Machine-learning estimates, not calculations

According to ML-estimated HSE06, titanium on the hafnium site next to an extra, interstitial copper atom in monoclinic HfO2 (remark: shallow levels aren't counted) has a E(+1/0) − E_VBM of 3.34 eV.